These calculated values have been blurred a little, so none is exact.

Note that the approximate HSE transition level above valence band (-2/-4) for a defect pair of a scandium vacancy defect and interstitial hydrogen in cubic Sc2O3 (Ia-3, #206) is about 5.2 eV.
Here the electron barrier for La on 6H-SiC(0001) (remark: this method failed its lab check) is given by approximate r2SCAN with HSE06 band edges as about 1.29 eV.
The predicted unrelaxed work of separation for the SiO2–W3V interface (remark: a learned potential made the glass), using approximate r²SCAN, is about 2.07 J/m².
Approximate r2SCAN+rVV10 with HSE06 band edges predicts the conduction offset (film less substrate) for Cu3NbSe4(110) grown on InGaSb2(100) [zincblende (110)] to be about 0.44 eV.
As for a defect pair of a nitrogen dopant on an oxygen site and a nitrogen dopant on an oxygen site in θ-Al2O3 (C2/m, #12), the metastable transition level above valence band (-1/-2) with approximate r²SCAN comes out at 2.6 eV.
Q: What is the approximate r2SCAN+rVV10 with HSE06 band edges valence offset (film less substrate) for F-43m InP(110) on Fd-3m ZnGa2O4(110)? A: about 2.5 eV.
